# Machine-learning estimates for possibly hypothetical materials (not calculations)

We ran ML-r2SCAN and HSE06 on orthorhombic CsBa2F5 (Imma) and found that its static dielectric constant κ is 8.1.
We ran ML-r2SCAN and r2SCAN+rVV10 on rhombohedral CsHoS2 (R-3m) and found that its static dielectric constant κ is 11.6.
When chalcopyrite MgSnP2 is calculated with ML-DFT-r2SCAN, the static dielectric constant κ is 10.6.
When LaGdCuZrO6 (Pc) is calculated with ML-r2SCAN+U, with HSE06's ε∞, the static dielectric constant κ is 29.0.
When rhombohedral Nd2Si2O7 (R-3) is calculated with ML-DFT-r2SCAN, the static dielectric constant κ is 15.4.
We ran ML-DFT-r2SCAN on trigonal MgInBF6 (P312) and found that its static dielectric constant κ is 10.5.
We ran ML-PBEsol+U on monoclinic Ba2RuF8 (C2/m) and found that its static dielectric constant κ is 7.6.
We ran ML-DFT-r2SCAN on MnS (P4/nmm) and found that its static dielectric constant κ is 8.8.
When monoclinic Ca2GaRuO6 (P2_1/c) is calculated with ML-DFT-r2SCAN, the static dielectric constant κ is 23.4.
When monoclinic BaSr2Ac6O12 (Cm) is calculated with ML-DFT-r2SCAN, the static dielectric constant κ is 25.7.
We ran ML-r2SCAN+U and HSE06 on tetragonal Sr6Mn5Te3O21 (I4/m) and found that its static dielectric constant κ is 18.0.
When Ba4Th2Ti11SnO32 (C2/m) is calculated with ML-DFT-r2SCAN, the static dielectric constant κ is 40.3.
We ran ML-r2SCAN+U on tetragonal TeWO6 (P4) and found that its static dielectric constant κ is 31.8.
We ran ML-PBEsol+U on Cs2MgFe(CN)6 (Fm-3m) and found that its static dielectric constant κ is 7.7.
When TlMnO4 (I4122) is calculated with ML-r2SCAN+U and HSE06, the static dielectric constant κ is 11.6.
When orthorhombic GaAl2P3 (Cmc2_1) is calculated with ML-DFT-r2SCAN, the static dielectric constant κ is 10.2.